Machine-learning estimates for known or invented materials:

Q: What does ML-DFT (r2SCAN) give for Ga₉Hf₂Mg₁₂Ru₅Ti₄ [P4̄3m]?
A: The reflectivity (633 nm) is 57.4 %.

Q: What does ML-DFT (r2SCAN) give for As₆Ca₃P₂Pd₁₆Y [Cm]?
A: The imaginary dielectric function ε2 (interband only) at 1.5 eV is 20.9.

Task: estimate the ML-r2SCAN+rVV10 with HSE06 band edges result for SrAu₂O₄ (112) [I4₁/a] on a BaCO₃ (100) [Pnma] substrate.
Answer: conduction band offset ΔEc (positive if lower in BaCO₃) -2.37 eV

Task: estimate the ML-DFT (r2SCAN) result for CCa₃Mg₃ [Fd3̄m].
Answer: unscreened free-electron (Drude) plasma energy 2.66 eV